Values estimated by a neural network (not calculations)

Pnma Cr3C(010) grown on P-6m2 InSe(0001), fit 2 was studied in ML-r2SCAN+rVV10 (remark: this method failed a lab check), where its work of separation equals 2.20 J/m².

Pm-3m SrTiO3(100) on P4/mmm MnIr(110), fit 3 was studied in ML-r2SCAN+rVV10 (remark: this method failed a lab check), where its work of separation equals 2.33 J/m².

Pnma Fe3C(110) grown on P4mm BaTiO3(210) was studied in ML-r2SCAN+rVV10 (remark: this method failed a lab check), where its work of separation equals 1.80 J/m².

P-3c1 Mg4Ta2O9(0001) on P-3m1 Li2CeN2(0001) was studied in ML-r2SCAN+rVV10 (remark: this method failed a lab check), where its work of separation equals 1.67 J/m².

Within ML-r2SCAN+rVV10, I4/m Hf5Te4(110) grown on Pm-3n Nb3Ge(100) (remark: this method failed a lab check) is found to have a work of separation of 2.11 J/m².

Pm-3m TmAu(110) on P42/mnm GeO2(100) was studied in ML-r2SCAN+rVV10 (remark: this method failed a lab check), where its work of separation equals 3.04 J/m².

Within ML-r2SCAN+rVV10, C2/c LuNbO4(22-1) grown on Fm-3m ErAs(100) (remark: this method failed a lab check) is found to have a work of separation of 1.27 J/m².

P6_3/mmc Tm(0001) grown on P4/mmm CuAu(101) was studied in ML-r2SCAN+rVV10 (remark: this method failed a lab check), where its work of separation equals 3.40 J/m².

P-62m NaO(10-10) on Pnma LaRhO3(001) was studied in ML-r2SCAN+rVV10 (remark: this method failed a lab check), where its work of separation equals 1.94 J/m².

Within ML-r2SCAN+rVV10, P-4m2 InGaP2(001) [zincblende (100)] grown on P6/mmm HfB2(10-11) (remark: this method failed a lab check) is found to have a work of separation of 2.01 J/m².

Within ML-r2SCAN+rVV10, Fm-3m Au(111) grown on F-43m GaP(100) (remark: this method failed a lab check) is found to have a work of separation of 1.77 J/m².

I4/mmm Mn2Au(001) on P42/mnm Ti2N(111) was studied in ML-r2SCAN+rVV10 (remark: this method failed a lab check), where its work of separation equals 3.50 J/m².

I-4 Ni3P(110) grown on P6_3mc AlN(0001)A was studied in ML-r2SCAN+rVV10 (remark: this method failed a lab check), where its work of separation equals 2.84 J/m².

Within ML-r2SCAN+rVV10, Im-3m Na(110) grown on Pnma SrV2O6(100) (remark: this method failed a lab check) is found to have a work of separation of 1.60 J/m².

Within ML-r2SCAN+rVV10, Fm-3m Be2C(111) grown on Fd-3m C(111) (remark: this method failed a lab check) is found to have a work of separation of 3.18 J/m².

P6/mmm SrPd5(0001) on P21/c Mg3P2O8(011) was studied in ML-r2SCAN+rVV10 (remark: this method failed a lab check), where its work of separation equals 0.77 J/m².

Within ML-r2SCAN+rVV10, Cmcm BaCu4S3(011) grown on Cm ScAl3N4(010) [wurtzite (11-20)] (remark: this method failed a lab check) is found to have a work of separation of 1.16 J/m².

P6/mmm AlB2(0001) grown on Pnma YFeO3(110) was studied in ML-r2SCAN+rVV10 (remark: this method failed a lab check), where its work of separation equals 2.10 J/m².

Within ML-r2SCAN+rVV10, Fm-3m Ar(111) grown on P2_1/m V2O5(001) (remark: this method failed a lab check) is found to have a work of separation of 0.12 J/m².

Within ML-r2SCAN+rVV10, I4/mmm WSi2(001) grown on Im-3m Li(100) (remark: this method failed a lab check) is found to have a work of separation of 2.47 J/m².

P6_3mc MoN(11-20) grown on Fm-3m CeO2(110) was studied in ML-r2SCAN+rVV10 (remark: this method failed a lab check), where its work of separation equals 2.41 J/m².

P6_3/mmc Zr(0001) grown on R-3m Ca2PI(0001), fit 2 was studied in ML-r2SCAN+rVV10 (remark: this method failed a lab check), where its work of separation equals 0.75 J/m².

Within ML-r2SCAN+rVV10, P4/nmm NaMgAs(001) grown on P4/mmm TaRu(101) (remark: this method failed a lab check) is found to have a work of separation of 1.25 J/m².

P-6m2 WC(10-10) grown on P4/nmm BiOF(001) was studied in ML-r2SCAN+rVV10 (remark: this method failed a lab check), where its work of separation equals 0.48 J/m².